formula & symmetry & functional & remark & result \\
\hline
CuYMgIn & F-43m & ML-r2SCAN & - & ε″ (interband, 1.5 eV) 17.2 \\
TaVB2 & Amm2 & ML-r2SCAN & - & longitudinal sound velocity v_L 7.67 km s⁻¹ \\
Zr3Be2 & P4/mbm & ML-r2SCAN & - & vibrational free energy F_vib at T = 200 K 29.5 meV atom⁻¹ \\
MgCo4Ga3 & R-3m & ML-r2SCAN & - & elastic modulus 224 GPa \\
SrNi2O4 & I4_1/a & ML-PBEsol+U & - & frequency of the strongest IR mode 554 cm^-1 \\
Mo2N–4H-SiC(000-1) interface & - & ML-r2SCAN with HSE06 band edges & this method failed a lab check & E_F − E_v at the interface 1.52 eV \\
Cd2Sn2Sb3 & R-3m & ML-r2SCAN & - & atomisation energy per atom including spin-orbit effects 2.26 eV/atom \\
WNiGe2 & P4/nmm & ML-r2SCAN & - & transverse contraction ratio 0.277 \\